# Values estimated by a neural network for known or invented materials (not first-principles results)

According to ML-r²SCAN, Tc in Pt at 800 K has a free energy of solute segregation to grain boundaries of 0.02 eV.

At the ML-r²SCAN level, Cd in Mo at 850 K shows a free energy of solute segregation to grain boundaries of -0.97 eV.

According to ML-r²SCAN, Au in Ta at 800 K has a free energy of solute segregation to grain boundaries of -0.52 eV.

According to ML-r²SCAN, the Al(Zr) alloy at 650 K has a free energy of solute segregation to grain boundaries of -0.43 eV.

According to ML-r²SCAN, the Co(Mn) alloy at 450 K has a free energy of solute segregation to grain boundaries of -0.26 eV.

According to ML-r²SCAN, the Ni(B) alloy at 450 K has a free energy of solute segregation to grain boundaries of -1.63 eV.

At the ML-r²SCAN level, the Al(Ru) alloy at 700 K shows a free energy of solute segregation to grain boundaries of -0.48 eV.

At the ML-r²SCAN level, the Ru(Bi) alloy at 500 K shows a free energy of solute segregation to grain boundaries of -1.06 eV.

According to ML-r²SCAN, the Ir(Cr) alloy at 700 K has a free energy of solute segregation to grain boundaries of -0.11 eV.

At the ML-r²SCAN level, Tl in Mo at 900 K shows a free energy of solute segregation to grain boundaries of -1.31 eV.

According to ML-r²SCAN, Sr dissolved in Co (hcp) at 500 K has a free energy of solute segregation to grain boundaries of -1.88 eV.

At the ML-r²SCAN level, Pd in Al at 400 K shows a free energy of solute segregation to grain boundaries of -0.40 eV.

At the ML-r²SCAN level, the Al(Pd) alloy at 900 K shows a free energy of solute segregation to grain boundaries of -0.36 eV.

At the ML-r²SCAN level, the Al(Au) alloy at 400 K shows a free energy of solute segregation to grain boundaries of -0.47 eV.

At the ML-r²SCAN level, Tl in W at 400 K shows a free energy of solute segregation to grain boundaries of -1.88 eV.

According to ML-r²SCAN, the Au(Zr) alloy at 750 K has a free energy of solute segregation to grain boundaries of -0.18 eV.